crystal & symmetry & case & theory & migration barrier [eV] \\
\hline
Ca4GeS5 & I4 & S migration by the vacancy mechanism, charge: -2, path: the easiest & ML-HSE06 on a learned potential's paths & 1.34 \\
AuPb4 & Ccce & Pb migration by the vacancy mechanism, path: the easiest & ML-r2SCAN on a learned potential's paths & 0.33 \\
MgPdO3 & P-3 & O migration by the vacancy mechanism, charge: -2, path: the easiest & ML-HSE06 on a learned potential's paths & 1.51 \\
Ge2WO5 & C2/m & Ge migration by the vacancy mechanism, charge: 1, path: the easiest & ML-HSE06 on a learned potential's paths & 0.94 \\
double perovskite WNiBa2O6 & - & Ba diffusion via vacancies, ion charge: 2, path: the easiest & ML-r2SCAN+U on a learned potential's paths & 4.30 \\
barium magnesium molybdenum oxide Ba2MgMoO6 & P1 & O interstitial migration, path: the easiest & ML-r2SCAN+U on a learned potential's paths & 0.69 \\
strontium chromium tantalum sulfide Sr2CrTaS6 & C2/m & Sr diffusion via vacancies, ion charge: 2, path: the easiest & ML-HSE06 on a learned potential's paths & 1.51 \\
Ca5Sn2N6 & Pbam & Ca migration by the vacancy mechanism, charge: 2, path: the easiest & ML-HSE06 on a learned potential's paths & 0.78 \\